cubic Ba₂O₆TaYb [Fm3̄m, #225] by ML-r2SCAN → effective mass of holes 3.2 m0
monoclinic Cl₄Cs₂F₂Ti [C2/m, #12] by ML-r2SCAN+U+rVV10 → effective mass of holes 2.5 m0
monoclinic Ge₁₁HfN₁₆ [Pm, #6] by ML-HSE06 → predicted energy gap 3.5 eV
cubic CeH₆NaOs [F4̄3m, #216] by ML-r2SCAN → ε(0) 14
cubic titanium difluoride (TiF₂) [Pa3̄, #205] by ML-r2SCAN+U (remark: without LO-TO splitting) → highest Γ-point phonon frequency 446 1/cm
a-In₀.₀₇Te₀.₄₂Se₀.₅₁ by ML-r2SCAN+rVV10 (remark: a learned potential made the glass) → ΔE_form 0.0 eV per atom
hexagonal tantalum disilicide (TaSi₂) [P6₂22, #180], silicon–tantalum anti-site defect pair, charge: 0 by ML-r2SCAN → energy required to interchange two atoms on nearby lattice sites 4.9 eV
rhombohedral GeOs₄Te₇ [R3, #146], (101̄1) face by ML-r2SCAN → E_surf 0.9 J m-2
orthorhombic AgGa₅Ge₆ [Cmmm, #65], (010) face by ML-RPBE → ΔE_OOH* (RPBE) 3.4 eV
orthorhombic NaNiPaSe₃ [Cmcm, #63] by ML-r2SCAN+rVV10 → CBM effective mass 13 m0
amorphous hafnium lanthanum oxynitride (La/(Hf+La) = 0.06, N/(N+O) = 0.1) by ML-r2SCAN with HSE06's shift (remark: a learned potential made the glass; this method failed a lab check) → predicted band gap energy by the Tauc method 4.4 eV
tetragonal digallium pentatelluride (Ga₂Te₅) [P4/mcc, #124], (211) face by ML-r2SCAN+rVV10 → E_surf 0.3 J m-2